Estimates for ideal, clean interfaces

When PdAs2 (100) grown on AgGaSe2 (101) is calculated with ML-estimated r2SCAN+rVV10 (remark: this method failed a lab check: work of separation), the work of separation is 0.85 J/m².
We ran ML-estimated r2SCAN+rVV10 on Au (001) on Nb-terminated NbB2 (0001) (aluminium diboride structure) (remark: this method has passed no lab check, and failed one on pairs that react) and found that its work of separation is 4.31 J/m².
When ThRh3 (111) grown on Be (0001) is calculated with ML-estimated r2SCAN+rVV10, the work of separation is 4.09 J/m².
When ZrGe2 (010) grown on RbNdS2 (10-11) is calculated with ML-estimated r2SCAN+rVV10 (remark: this method failed a lab check: work of separation), the work of separation is 0.66 J/m².
When R-3m RbHoSe2(10-14) on F-43m TiNiSn(110) is calculated with ML-estimated r2SCAN+rVV10, the work of separation is 1.12 J/m².
When Ni3Sn4 (20-1) grown on BaTe2 (112) is calculated with ML-estimated r2SCAN+rVV10 (remark: this method failed a lab check: work of separation), the work of separation is 1.01 J/m².
We ran ML-estimated r2SCAN+rVV10 on KBr (110) grown on RuSi (110) and found that its work of separation is 0.63 J/m².
We ran ML-estimated r2SCAN+rVV10 on Ir(111) on TaC(001) (rock salt structure) (remark: this method has passed no lab check, and failed one on pairs that react) and found that its work of separation is 3.62 J/m².
When fcc Co (110) grown on Lu2Ti2O7 (110) is calculated with ML-estimated r2SCAN+rVV10 (remark: this method failed a lab check: work of separation), the work of separation is 1.37 J/m².
We ran ML-estimated r2SCAN+rVV10 on TaMoN (001) grown on BP (110) (remark: this method failed a lab check: work of separation) and found that its work of separation is 1.48 J/m².
We ran ML-estimated r2SCAN+rVV10 on HoN (100) grown on MgV2O6 (10-1) and found that its work of separation is 1.15 J/m².
We ran ML-estimated r2SCAN+rVV10 on YIr2 (111) grown on Pt2Te3 (0001) and found that its work of separation is 2.04 J/m².